# Predictions of a model fitted to DFT for possibly hypothetical materials (not calculations)

amorphous B35Mo44Ti21
functional: ML-DFT (r2SCAN)
remark: a learned potential made the glass; the modulus is about 15% above a fully relaxed glass's
Young's modulus E: 227 GPa

amorphous 52.7SiO2–39.8CaO–7.5Al2O3 (mol%)
functional: ML-r2SCAN+rVV10
remark: a learned potential made the glass
Young's modulus E: 75 GPa

amorphous Zr61Ti26Y13 oxide
functional: ML-r2SCAN+rVV10
remark: a learned potential made the glass
Young's modulus E: 134 GPa

amorphous Si15As21Se48Te16
functional: ML-r2SCAN+rVV10
remark: a learned potential made the glass
Young's modulus E: 14.2 GPa

amorphous Si80Hf20 oxynitride with 77% N
functional: ML-r2SCAN+rVV10
remark: a learned potential made the glass
Young's modulus E: 194 GPa

amorphous As21Sb9Te45Se25
functional: ML-r2SCAN+rVV10
remark: a learned potential made the glass
Young's modulus E: 18.2 GPa

amorphous Si24Ge9Sb10La57
functional: ML-r2SCAN+rVV10
remark: a learned potential made the glass
Young's modulus E: 48.0 GPa

amorphous Sb50Fe50
functional: ML-r2SCAN+rVV10
remark: a learned potential made the glass
Young's modulus E: 56 GPa

amorphous In81Mg13W6 oxide
functional: ML-r2SCAN+rVV10
remark: a learned potential made the glass
Young's modulus E: 106 GPa

amorphous Ca64La36 (mass density 2.428 g cm⁻³)
functional: ML-r2SCAN+rVV10
remark: a learned potential made the glass
Young's modulus E: 30.5 GPa

amorphous Al0.7W0.3O1.567N0.255
functional: ML-r2SCAN+rVV10
remark: a learned potential made the glass
Young's modulus E: 116 GPa

amorphous 23.5Al2O3–35.8ZrO2–28.4TiO2–12.3SrO (mol%)
functional: ML-r2SCAN+rVV10
remark: a learned potential made the glass
Young's modulus E: 122 GPa

amorphous Si31C38N31 at 2.489 g/cm³
functional: ML-r2SCAN+rVV10
remark: a learned potential made the glass
Young's modulus E: 199 GPa

amorphous Si87Y11Co2 oxynitride with 61% N
functional: ML-r2SCAN+rVV10
remark: a learned potential made the glass
Young's modulus E: 170 GPa

amorphous 72.6BaO–19.1Ta2O5–8.3La2O3 (mol%)
functional: ML-r2SCAN+rVV10
remark: a learned potential made the glass
Young's modulus E: 50.6 GPa

amorphous Si29Te64Se7
functional: ML-r2SCAN+rVV10
remark: a learned potential made the glass
Young's modulus E: 15.6 GPa